Machine-learning estimates for possibly hypothetical materials (not simulated directly).

ML-r2SCAN gives an amorphous SiO2/HfO2 stack with an oxide layer whose cations are 75% scandium and 25% sodium (remark: a learned potential made the glass; this method failed a lab check; the HfO2 is largely crystalline) a Vt shift of -0.622 V.
ML-r²SCAN+rVV10 predicts that C12H14Br2O6S (C2/c) has a conduction-band effective mass of 6.1 m0.
ML-r2SCAN gives the (11-22) facet of Ga3In8Sr3 (P6mm) an electron work function of 3.65 eV.
ML-HSE06 gives C6H8B2O4 (P-1) an electronic dielectric constant of 2.70.
ML-PBE0 predicts that Ta2NaRb3Cs2O8 (P1) has a static dielectric constant κ of 7.9.
ML-RPBE predicts that the (112) facet of CuHfGe2 (P4/nmm) has a ΔE_O (RPBE) of -0.86 eV.
ML-r2SCAN gives BaY on amorphous Al2O3 (remark: a learned potential made the glass) a work per unit area to separate the interface without relaxation of 2.60 J/m².
ML-r2SCAN gives MnCrCa4 (P4/mmm) a Drude plasma frequency of 2.50 eV.
ML-r²SCAN+rVV10 gives a film of orthorhombic ZrSi (010) on W (110) [Pm-3n], fit 2 (remark: this method failed a lab check) a work per unit area to separate the interface into two free surfaces of 4.49 J/m².
ML-r²SCAN with HSE06 band edges predicts that the oxygen vacancy (V_O) in yttrium aluminium monoclinic (Y4Al2O9) (remark: further charges may be stable) has a donor level (+/0) above Ev of 4.66 eV.
ML-r²SCAN+rVV10 predicts that C16H28Cl6CdP4 (P-1) has a conduction-band effective mass of 3.5 m0.
ML-r2SCAN gives FeTi13C3S6N5 (R-3) a predicted Eg of 0.00 eV.
ML-r2SCAN predicts that W3PdHf3Li8O21 (R3) has an effective hole mass of 5.2 m0.
ML-PBEsol gives the (100) surface of Y5Si4 (Pnma) an electron work function of 3.20 eV.
ML-r2SCAN predicts that Cr5InSe8 (P4mm) has a compression modulus of 52 GPa.
ML-r²SCAN+rVV10 predicts that Zn4HgH14C10S7 (P-1) has a conduction-band effective mass of 1.60 m0.
ML-r2SCAN predicts that an amorphous SiO2/HfO2 stack with an oxide layer whose cations are 75% magnesium and 25% molybdenum (remark: a learned potential made the glass; this method failed a lab check; the HfO2 is largely crystalline) has a Vt shift of -0.279 V.
ML-r2SCAN gives Tm6BaGe7O24 (P21/m) (remark: without LO-TO splitting) a highest phonon wavenumber at q = 0 (without LO–TO splitting) of 907 1/cm.
ML-r²SCAN+rVV10 with HSE06 band edges gives Fm-3m KI(100) on Fd-3m Ge(111) a VBM of KI relative to Ge of -2.63 eV.
ML-r²SCAN+rVV10 with HSE06 band edges predicts that Cu(001) on YTaO4(−111) (M′-fergusonite structure) has an n-SBH of 1.63 eV.
ML-r²SCAN with HSE06's shift gives amorphous Si56Ge34Ca10 oxynitride with 34% N (remark: a learned potential made the glass; this method failed a lab check) a predicted optical band gap Eg from the Tauc plot of 4.47 eV.
ML-r2SCAN gives the (0001) facet of AlBe2C (P63/mmc) a meta-GGA (r2SCAN) adsorption energy for *H of -0.67 eV.
ML-r²SCAN+rVV10 with HSE06 band edges predicts that sulfur-site phosphorus (P_S) in BaTeS3 (Pnma) (remark: further charges may be stable) has an acceptor ionization energy (0/-) of 1.41 eV.
ML-r²SCAN+rVV10 predicts that TiGe2Se6 (C2/m) has a predicted Eg of 0.04 eV.